Surrogate-model predictions

## P42/mnm SnO2(110) on Pnnm CaBr2(010)
ML-estimated r2SCAN+rVV10 results
work of separation: 1.19 J/m²